This document contains no calculations or measurements, only machine-learned estimates of what each named method would give. Some random noise has been added.

Modelling La(001)/B-ended TiB2(0001) (aluminium diboride structure) with Mn at an areal density of 10.5 nm^-2 between film and substrate (remark: this method has passed no lab check, and failed one on pairs that react) with estimated r2SCAN+rVV10, one finds that the film-substrate work of separation (including relaxation, with the impurity remaining on the surface where it is more stable) is 4.31 J/m2.
The estimated r2SCAN functional places the film-substrate work of separation (including relaxation, with the impurity remaining on the surface where it is more stable) for the Cr(110)/VC(110) (rock salt structure) junction incorporating N at a coverage of 0.58 ML (remark: not checked against measurements) at 3.1 J/m².
Result for the Cd(0001)/β-YF3-type YF3(010) boundary decorated with a sheet density of 6.0e14 Zr atoms per cm² (remark: this method failed a lab check: a work of adhesion's change between two substrates), estimated r2SCAN+rVV10 level, work of separation after relaxation: about 1.0 J/m².
For the interface between Bi(0001) and Ti-ended aluminium diboride-type TiB2(0001) containing 3.2 atoms of N per square nanometre (remark: not checked against measurements), we find the estimated r2SCAN impurity-modified work of separation to be about 1.30 J/m².
